At the ML-r²SCAN level, monoclinic Th3Mg6Te2O18 in No. 15 shows a polaron effective mass m_p* (holes) of 11.9 m0. At the ML-r²SCAN level, orthorhombic Mg2Pt3Al9 in No. 63 shows an average sound speed v_avg of 3.68 km s⁻¹.